Task: estimate the ML-r2SCAN result for F24 In3 K4 Na4 Y1 (P-1).
Answer: hole mass 27.5 m_e

Task: estimate the ML-r2SCAN result for As14 Ca3 Mn1 O39 (C2/m).
Answer: hole mass 29.0 m_e